amorphous Si₀.₇₂P₀.₁₆Mg₀.₁₂O₁.₉₆ by ML-r2SCAN (remark: a learned potential made the glass) => static dielectric constant ε0 4.36